Formula  Symmetry  Case  Theory  Remark  Result
Sc5As4S  I4/m  -  ML-r²SCAN  -  estimated band gap 0.00 eV
amorphous Al48Bi27Nb25 oxide  -  -  ML-r²SCAN with HSE06's shift  a learned potential made the glass; this method failed a lab check  estimated Tauc bandgap E$_g$ 4.02 eV
junction between Hg$_{0.4375}$Zn$_{0.5625}$S$_{0.875}$Te$_{0.125}$ and InGaAs (In content 50%) on a (110) InP substrate  -  -  ML-HSE06 + SOC  this method failed a lab check  conduction band offset of In$_{0.5}$Ga$_{0.5}$As with respect to Hg$_{0.4375}$Zn$_{0.5625}$S$_{0.875}$Te$_{0.125}$ 0.18 eV
Ba3Ga2WO9  P-3m1  (01-11) surface, from the bulk band edges  ML-r²SCAN  -  E$_{vac}$ − E$_{VBM}$ 5.07 eV
monolayer HfS2 on Os(10-10)  -  -  ML-r²SCAN+rVV10  -  W$_{ad}$ (unrelaxed) 1.88 J/m²
junction between SiGe (Ge content 18.75%) and SiGe (Ge content 28.125%) on a (110) Si$_{0.75}$Ge$_{0.25}$ substrate  -  -  ML-HSE06 + SOC  this method failed a lab check  valence band offset of Si$_{0.8125}$Ge$_{0.1875}$ with respect to Si$_{0.71875}$Ge$_{0.28125}$ -0.08 eV
BeZnSi2P4  I-4  Al on Be's site, in the growth that favours it most  ML-r²SCAN with HSE06 band edges  further charges may be stable  defect formation energy with E$_F$ halfway between the VBM and CBM -0.09 eV
osmium diboride/4H-SiC(000$\bar{1}$) contact  -  -  ML-r²SCAN with HSE06 band edges  this method failed a lab check  electron Schottky barrier 1.24 eV
junction between SiGe (Ge content 25%) and GaAsP (P content 12.5%) on a (110) Ge substrate  -  -  ML-HSE06 + SOC  this method failed a lab check  conduction band offset of GaAs$_{0.875}$P$_{0.125}$ with respect to Si$_{0.75}$Ge$_{0.25}$ 0.32 eV
Hf$_7$SiO$_{16}$  P1  -  ML-r²SCAN  -  ε(0) 19.9
LiYSnWO$_6$  P2$_1$  -  ML-r²SCAN  -  r2SCAN electronic dielectric constant 4.82
NbTcGe(20$\bar{2}$1) surface  P$\bar{6}$2m  -  ML-r²SCAN  -  surface formation energy 2.11 J/m²
Na$_{15}$Al$_7$P$_2$Se$_{14}$S  P$\bar{1}$  -  ML-r²SCAN  -  direction-averaged coefficient of linear thermal expansion (CLTE) at room temperature 24.1 ppm/K
monoclinic Pt$_3$Si(110) on a monoclinic PbTi$_3$O$_7$(100) substrate  -  -  ML-r²SCAN+rVV10  this method failed a lab check  ideal work of separation 1.04 J/m²
solid solution of potassium in gold at a temperature of 800 K  -  -  ML-r²SCAN  -  GB segregation free energy -0.92 eV
Ag$_3$In/boron phosphide (110) contact  -  -  ML-r²SCAN  -  interfacial energy per unit area (γ$_{int}$) 1.71 J/m²
tetragonal silver gallium sulfide (110)/Nowotny–Juza lithium zinc phosphide (110) junction  -  -  ML-r²SCAN+rVV10 with HSE06 band edges  -  valence band offset of AgGaS$_2$ with respect to LiZnP -0.95 eV
R32 Ni3Se2(11-20) on C2/m As2Te3(001)  -  -  ML-r²SCAN+rVV10  this method failed a lab check  ideal work of separation 1.03 J/m²
Y2Cu2Al  Immm  (001) surface  ML-r²SCAN  -  electron work function 2.42 eV
Sr$_2$Zn$_3$O$_8$(310) surface  C2/m  -  an ML model of the study of adsorption in HSE06 (starting from r²SCAN's structures)  -  HSE06 adsorption energy of OH 0.89 eV
LaBTeO$_6$  P$\bar{3}$1c  -  ML-r²SCAN  without LO-TO splitting  ω$_{max}$(Γ) 950 1/cm
BaIn$_2$O$_4$  P2$_1$/c  C$_{O}$, in the growth that favours it most  ML-r²SCAN with HSE06 band edges  further charges may be stable  defect formation energy with E$_F$ halfway between the VBM and CBM 2.75 eV
junction between GaAsSb (Sb content 81.25%) and indium arsenide on a (001) InP substrate  -  -  ML-HSE06 + SOC  this method failed a lab check  conduction band offset of InAs with respect to GaAs$_{0.1875}$Sb$_{0.8125}$ -0.86 eV
barium monosilicide/aluminum nitride (000$\bar{1}$) contact  -  -  ML-r²SCAN with HSE06 band edges  this method failed a lab check  electron Schottky barrier 3.01 eV
AgSi on a-ZrO$_2$  -  -  ML-r²SCAN  a learned potential made the glass; this method failed a lab check  Φ$_m$,eff 4.00 eV
amorphous aluminum zinc silicon oxide (Al$_{0.47}$Zn$_{0.34}$Si$_{0.19}$O$_{1.425}$)  -  -  ML-r²SCAN+rVV10  a learned potential made the glass  per-atom formation energy -2.68 eV/atom
Pa$_6$Mn$_3$P$_{12}$Pd$_{14}$Rh$_7$  P1  -  ML-r²SCAN  -  estimated band gap 0.00 eV
hexagonal Al$_5$C$_3$N(0001)/orthorhombic Sr$_2$Sn(001) junction  -  -  ML-r²SCAN+rVV10 with HSE06 band edges  -  valence band offset of Al$_5$C$_3$N with respect to Sr$_2$Sn -2.07 eV
Ca$_9$Sn$_3$O$_2$(11$\bar{2}$0) surface  P$\bar{3}$m1  -  ML-r²SCAN+U  -  surface formation energy 0.80 J/m²
LaPd2Zn4  P42/mnm  -  ML-r²SCAN  -  bulk modulus K 102 GPa
YAlN2  Pna21  (110) surface  ML-r²SCAN+rVV10  -  E$_{vac}$ − E$_{VBM}$ 3.43 eV
Lu3MgC  Cmcm  -  ML-r²SCAN  -  direction-averaged coefficient of linear thermal expansion (CLTE) at room temperature 9.8 ppm/K